Surrogate-model predictions

With ML-r²SCAN+rVV10, we obtain for Fm-3m TiC(100) on Pnnm CuSe2(010) an interfacial work of separation of 0.79 J/m^2.
With ML-r²SCAN+rVV10, we obtain for I4/mcm Ta2Ni(110) on R3c Ag3AsS3(11-20) (remark: this method failed a lab check: work of separation) an interfacial work of separation of 3.16 J/m^2.
Calculations on orthorhombic SiSe₂(010) on top of orthorhombic Sr₃As₄(110) with ML-r²SCAN+rVV10 yield an interfacial work of separation of 0.39 J/m^2.
With ML-r²SCAN+rVV10, we obtain for R-3m LiPb(01-12) on P21/c MoO2(100) an interfacial work of separation of 1.49 J/m^2.
Calculations on rhombohedral LaCuO₃(011̄2) on top of orthorhombic InPO₄(011) with ML-r²SCAN+rVV10 (remark: this method failed a lab check: work of separation) yield an interfacial work of separation of 1.79 J/m^2.
Calculations on fcc Cu(100) on top of trigonal Ge₂Sb₂Te₅(0001) with ML-r²SCAN+rVV10 (remark: this method failed a lab check: work of separation) yield an interfacial work of separation of 1.18 J/m^2.
With ML-r²SCAN+rVV10, we obtain for I4/mcm V5Si3(100) on P63/mmc Tl(0001) an interfacial work of separation of 2.2 J/m^2.
Calculations on P63/mmc Ti(10-11) on Pnma Sr2Sn(001) with ML-r²SCAN+rVV10 (remark: this method failed a lab check: work of separation) yield an interfacial work of separation of 1.74 J/m^2.
With ML-r²SCAN+rVV10, we obtain for tetragonal Zr₅Te₄(110) on top of orthorhombic ScGe₂(010) an interfacial work of separation of 1.51 J/m^2.
Calculations on NiAl(110) on HfGeO4(112) (scheelite structure) with ML-r²SCAN+rVV10 (remark: this method failed a lab check: a work of adhesion's change between two substrates) yield an interfacial work of separation of 1.66 J/m^2.
Calculations on cubic Fe₄N(110) on top of AlB2-type YSi₂(101̄0) with ML-r²SCAN+rVV10 yield an interfacial work of separation of 3.27 J/m^2.
With ML-r²SCAN+rVV10, we obtain for tetragonal MoO₂(001) on top of orthorhombic HfSi₂(010) an interfacial work of separation of 2.81 J/m^2.
Calculations on monoclinic CoGe(100) on top of ferroelectric orthorhombic ZrO₂(110) with ML-r²SCAN+rVV10 (remark: this method failed a lab check: work of separation) yield an interfacial work of separation of 1.75 J/m^2.
With ML-r²SCAN+rVV10, we obtain for P6/mmm NbAu2(10-10) on Pm-3m Pd3Sn(110) an interfacial work of separation of 4.01 J/m^2.
Calculations on hexagonal Co(101̄0) on top of cubic TaC(100) with ML-r²SCAN+rVV10 yield an interfacial work of separation of 2.78 J/m^2.
Calculations on D03 LaMg₃(100) on top of orthorhombic Pd₇Se₄(100) with ML-r²SCAN+rVV10 yield an interfacial work of separation of 3.36 J/m^2.
With ML-r²SCAN+rVV10, we obtain for hexagonal WN(0001) on top of cubic InP(111)A (remark: this method failed a lab check: work of separation) an interfacial work of separation of 3.8 J/m^2.
Calculations on hexagonal Ta₂GaC(0001) on top of orthorhombic Pd₇Se₄(110) with ML-r²SCAN+rVV10 yield an interfacial work of separation of 4.17 J/m^2.
With ML-r²SCAN+rVV10, we obtain for orthorhombic Hf₃AlN(001) on top of hexagonal MnSb(101̄0) an interfacial work of separation of 2.47 J/m^2.
With ML-r²SCAN+rVV10, we obtain for C40 TaGe₂(0001) on top of orthorhombic IrSi(101) an interfacial work of separation of 2.91 J/m^2.
Calculations on cubic GaAs(110) on top of orthorhombic LaGaO₃(001) with ML-r²SCAN+rVV10 yield an interfacial work of separation of 1.43 J/m^2.
Calculations on Pm-3m YbIn(111) on Pn-3m Ag2O(110) with ML-r²SCAN+rVV10 (remark: this method failed a lab check: work of separation) yield an interfacial work of separation of 3.38 J/m^2.
Calculations on orthorhombic antiperovskite Ba₃GeO(010) on top of tetragonal BiOF(001) with ML-r²SCAN+rVV10 yield an interfacial work of separation of 0.71 J/m^2.
Calculations on NaCl-type ThSe(100) on top of cubic LuMg(100) with ML-r²SCAN+rVV10 yield an interfacial work of separation of 1.53 J/m^2.
With ML-r²SCAN+rVV10, we obtain for orthorhombic Ru₅Si₃(010) on top of L21 Co₂MnAl(100) an interfacial work of separation of 4.45 J/m^2.
With ML-r²SCAN+rVV10, we obtain for cubic LaCd(110) on top of cubic LiBr(100) (remark: this method failed a lab check: work of separation) an interfacial work of separation of 0.53 J/m^2.
Calculations on NiAs-type RhTe(101̄0) on top of tetragonal Ba₂ZnN₂(001) with ML-r²SCAN+rVV10 (remark: this method failed a lab check: work of separation) yield an interfacial work of separation of 0.74 J/m^2.
With ML-r²SCAN+rVV10, we obtain for Pt(001) on Ti2N(111) (anti-rutile structure) (remark: this method has passed no lab check, and failed one on pairs that react) an interfacial work of separation of 4.55 J/m^2.
With ML-r²SCAN+rVV10, we obtain for pyrochlore Ca₂Nb₂O₇(110) on top of cubic PbSe(110) an interfacial work of separation of 0.46 J/m^2.
Calculations on I4/mcm Nb5Si3(110) on P63/mmc Co(0001) with ML-r²SCAN+rVV10 yield an interfacial work of separation of 3.96 J/m^2.
Calculations on cubic HfRu(110) on top of tetragonal HgCdTe₂(001) [zincblende (100)] with ML-r²SCAN+rVV10 (remark: this method failed a lab check: work of separation) yield an interfacial work of separation of 1.76 J/m^2.
With ML-r²SCAN+rVV10, we obtain for rhombohedral KNdS₂(101̄4) on top of tetragonal CdZnTe₂(112) [zincblende (110)] an interfacial work of separation of 0.41 J/m^2.